- CuGa4 (#87): ML-r2SCAN meta-GGA elastic constant (C13) 63 GPa
- PbAg2SiS4 (P3221): ML-r2SCAN meta-GGA elastic constant (C13) 38 GPa
- La3Mg2Al (#123): ML-r2SCAN meta-GGA elastic constant (C13) 33 GPa
- GaB2O4Cl (#2): ML-r2SCAN meta-GGA elastic constant (C13) 16 GPa
- EuRuGa (#62): ML-r2SCAN meta-GGA elastic constant (C13) 61 GPa
- ZrSc3Nb9Al3Cu8 (#99): ML-r2SCAN meta-GGA elastic constant (C13) 112 GPa
- SrMoN3 (C2/m): ML-r2SCAN meta-GGA elastic constant (C13) 69 GPa
- SrSc2TiN4 (#63): ML-r2SCAN meta-GGA elastic constant (C13) 86 GPa
- Ti4Zn5Fe2O15 (Cc): ML-r2SCAN+U elastic constant (C13) 129 GPa
- Cu2ZnHfS4 (I-42m): ML-r2SCAN meta-GGA elastic constant (C13) 71 GPa
- ZrMgIn (P-62m): ML-r2SCAN meta-GGA elastic constant (C13) 58 GPa
- V2CrGa (#15): ML-r2SCAN meta-GGA elastic constant (C13) 59 GPa
- ordered PtIn0.5Ga0.5 (#59): ML-r2SCAN meta-GGA elastic constant (C13) 107 GPa
- CrThNbO6 (P42nm): ML-r2SCAN+U and HSE06 elastic constant (C13) 149 GPa
- ScIr3Te2 (#174): ML-r2SCAN meta-GGA elastic constant (C13) 101 GPa
- CsSmCoSeO6 (#4): ML-r2SCAN+U elastic constant (C13) 42 GPa